Values estimated by a neural network for materials that may not exist:

crystal; space group; case; method; remark; result
Ti₂Nb₃Zn₂; C2/m; -; ML-r²SCAN; -; hydrostatic bulk modulus 133 GPa
GeO(SeO4); Pnma; -; ML-HSE06, of the electrons alone, at long wavelengths; -; birefringence 0.062
BaCu₂GeS₄; P3₁21; v_Cu; ML-r²SCAN with HSE06 band edges; further charges may be stable; transition level below conduction band (0/-1) 2.25 eV
P₂Si₃; P6₃/mmc; -; ML-r²SCAN; -; magnetic moment 0.000 μB per atom
YScAlFeCu₂O₈; P1̄; -; ML-r²SCAN; -; density 5.24 g/cm³
(001) Zn₃W₂O₉ surface; P1̄; -; ML-r²SCAN; -; filled surface states above valence top 0.189 eV
FrBa2CePu2SbO12; P21; -; ML-r²SCAN+U; -; mean phonon frequency 278 cm-1
BaRu2Si2; Cmcm; -; ML-r²SCAN; -; universal anisotropy index 1.80